Sr₂Ga₃ZnSn₄ intermetallic [#115] by ML-r²SCAN → plasmonic figure of merit −ε′/ε″ at 633 nm 0.0
calcium magnesium silver germanide CaMg₂Ag₁₈Ge₆ [#63] by ML-r²SCAN → plasmonic figure of merit −ε′/ε″ at 633 nm 0.6
Y₅ScRu₆ intermetallic [#71] by ML-r²SCAN → plasmonic figure of merit −ε′/ε″ at 633 nm 0.0
Sc₃Zn₂Ga₇ intermetallic [#65] by ML-r²SCAN → plasmonic figure of merit −ε′/ε″ at 633 nm 0.1
yttrium magnesium vanadium oxide Y₃MgV₉O₄ [#123] by ML-r2SCAN+rVV10 → plasmonic figure of merit −ε′/ε″ at 633 nm 0.0
PaAl3Fe6Cu6Pt [Cmmm] by ML-r²SCAN → plasmonic figure of merit −ε′/ε″ at 633 nm 0.2
Nb₄V₃Mo₄ intermetallic [#12] by ML-r²SCAN → plasmonic figure of merit −ε′/ε″ at 633 nm 0.1
C1 Co14 La1 [#65] by ML-r²SCAN → plasmonic figure of merit −ε′/ε″ at 633 nm 0.2
BaPtSb [I41md] by ML-r2SCAN+rVV10 → plasmonic figure of merit −ε′/ε″ at 633 nm 0.1
Sc₄Ga₅Zn intermetallic [#123] by ML-r²SCAN → plasmonic figure of merit −ε′/ε″ at 633 nm 0.1
Sr₂Zn₁₇ intermetallic [#166] by ML-r²SCAN → plasmonic figure of merit −ε′/ε″ at 633 nm 0.4
Zr₂Nb₂CuIr₁₁ intermetallic [#123] by ML-r²SCAN → plasmonic figure of merit −ε′/ε″ at 633 nm 0.0
B1 Ga2 Ge5 Ta6 [#193] by ML-r²SCAN → plasmonic figure of merit −ε′/ε″ at 633 nm 0.0
zirconium rhodium germanide ZrRhGe [#62] by ML-r2SCAN+rVV10 → plasmonic figure of merit −ε′/ε″ at 633 nm 0.0
La₄Rh₃Zn intermetallic [#123] by ML-r²SCAN → plasmonic figure of merit −ε′/ε″ at 633 nm 0.0
LaPd₉Al₃ intermetallic [#12] by ML-r²SCAN → plasmonic figure of merit −ε′/ε″ at 633 nm 0.2